Approximate values from a learned model for real and hypothetical materials (not calculations)

ML-r2SCAN with hybrid band edges run on BaSiO3/4H-SiC interface (remark: a learned potential made the glass; this method failed a lab check) finished: conduction-band offset ΔE_c (BaSiO3 relative to 4H-SiC) = 1.41 eV
ML-r2SCAN with hybrid band edges run on Nb0.9Zr0.1O2.45/1L-MoTe2 interface (remark: a learned potential made the glass; this method failed a lab check) finished: conduction-band offset ΔE_c (Nb0.9Zr0.1O2.45 relative to MoTe2) = -0.20 eV